ML estimates for known or invented materials

Formula	Space group	Method	Result
K2Cd2O3	P21/c, monoclinic	ML-r2SCAN with spin–orbit coupling	SOC-induced valence-band spin splitting 0.00 meV
Cu2SnF8	C2/m, monoclinic	ML-r²SCAN	estimated hydrostatic deformation potential of the lowest direct gap (dE/d ln V) 1.35 eV
C10H12Br2CuN4O2	P-1	ML-r2SCAN+rVV10	energy offset between the first and second valence bands 0.093 eV
Ba23Sr8VO32	P4/mmm, tetragonal	ML-r2SCAN shifted to the HSE06 gap	absorption coefficient at 589 nm from direct transitions 0.1 per μm